BaPbCl2F2 (P4mm), at 300 K by ML-r2SCAN → κL (isotopically pure) 1.3 W/m-K
BeCs₂SnTe₄ (C2/c) by ML-r²SCAN+rVV10 → isotope-pure κph at T = 300 K, averaged over directions (BTE, r2SCAN) 0.4 W/m-K
FeLu₅S₁₂Te (C2), temperature: 300 by ML-r2SCAN → isotope-pure κph at T = 300 K, averaged over directions (BTE, r2SCAN) 2.1 W/m-K
N₂Po₃Pr₄ (Pnma), at 300 kelvin by ML-r²SCAN+rVV10 → κL (isotopically pure) 1.3 W/m-K
cubic perovskite CsF₃Zn, at 300 kelvin by ML-r2SCAN → κL (isotopically pure) 3.0 W/m-K
Ca₂Ge₂OS₆Zn (P4̄2₁m), at 300 kelvin by ML-r2SCAN → κL (isotopically pure) 1.5 W/m-K
Be₇S₈Sn (P3m1), temperature: 300 by ML-r²SCAN+rVV10 → isotope-pure κph at T = 300 K, averaged over directions (BTE, r2SCAN) 16 W/m-K
CaN₈Si₆ (Cm) by ML-r2SCAN → isotope-pure κph at T = 300 K, averaged over directions (BTE, r2SCAN) 16 W/m-K